Machine-learning estimates for known or invented materials (not simulated directly)

ML-HSE06 run on Zr3Pt2CuIn2Sb (Cm) finished: predicted bandgap = 0.7 eV
ML-HSE06 run on Sr₄Mg₆Zn₅N₁₀ (P3m1) finished: predicted bandgap = 1.7 eV
ML-DD-RSH-CAM with spin-orbit coupling run on MgCd₃S₄ (Cm) finished: predicted bandgap = 3.3 eV
ML-HSE06 run on Mg₁₁SnAs₈ (P3̄m1) finished: predicted bandgap = 0.9 eV
ML-DD-r²SCANH with spin-orbit coupling run on CdBi8Te9S4 (R-3m) finished: predicted bandgap = 0.4 eV
ML-PBE0 run on CrBrF5 (P-1) finished: predicted bandgap = 2.6 eV
ML-DD-r²SCANH with spin-orbit coupling run on C₂₂H₂₂N₆O₄ (P1̄) finished: predicted bandgap = 4.7 eV
ML-HSE06 run on Cr(SO4)F (C2/c) finished: predicted bandgap = 4.7 eV
ML-HSE06 with spin-orbit coupling run on La2Bi4O8Te (P42/mcm) finished: predicted bandgap = 0.6 eV
ML-HSE06 run on Cd₂Ga₂Se₅ (R3m) finished: predicted bandgap = 0.4 eV
ML-DD-RSH-CAM with spin-orbit coupling run on CsTlFe₂S₄ (Cc) finished: predicted bandgap = 2.9 eV
ML-HSE06 run on Na3Li2Rh5S10 (Pm) finished: predicted bandgap = 1.8 eV
ML-HSE06 run on K₄Dy₃LuCd₄S₁₂ (Cmcm) (remark: 4f levels left out) finished: predicted bandgap = 3.3 eV
ML-HSE06 run on RbNaZn₂AgCl₇ (Pmn2₁) finished: predicted bandgap = 4.6 eV
ML-HSE06 run on KCrP₂Se₄S₃ (C2) finished: predicted bandgap = 2.6 eV
ML-HSE06 run on WSi₂N₄ (P6₃/mmc) finished: predicted bandgap = 2.7 eV